ML-r2SCAN predicts that Ba1 O3 Se1 (R3c, no. 161) has a distance to the next valence band of 0.19 eV.
ML-r2SCAN gives Ag2 Br6 Pd1 Zn1 (P21/c, no. 14) a distance to the next valence band of 0.00 eV.
ML-r2SCAN+rVV10 predicts that Ge5 H6 Mn3 O4 (C2/c, no. 15) has a distance to the next valence band of 0.03 eV.
ML-r2SCAN gives As2 B2 O8 Th1 (I41/amd, no. 141) a distance to the next valence band of 0.00 eV.
ML-r2SCAN+rVV10 predicts that Cl4 La1 Tl1 (P21/c, no. 14) has a distance to the next valence band of 0.05 eV.
ML-r2SCAN gives Ag1 Al1 Hf1 S4 (Imma, no. 74) a distance to the next valence band of 0.01 eV.
ML-r2SCAN predicts that K1 S4 Sr2 Tl1 (P-6m2, no. 187) has a distance to the next valence band of 0.00 eV.
ML-r2SCAN+rVV10 gives Ba8Ca4Au3I21 (P-1) a distance to the next valence band of 0.02 eV.
ML-r2SCAN+rVV10 gives Cl6 Pb1 Sn1 Tl2 (R3, no. 146) a distance to the next valence band of 0.81 eV.
ML-r2SCAN+rVV10 predicts that Sr2AlInTe5 (Cmc21) has a distance to the next valence band of 0.01 eV.
ML-r2SCAN gives Cl6 Fr2 K1 Tl1 (Fm-3m, no. 225) a distance to the next valence band of 0.00 eV.
ML-r2SCAN+rVV10 gives Ba2SnTe2O2 (P21/m) a distance to the next valence band of 0.38 eV.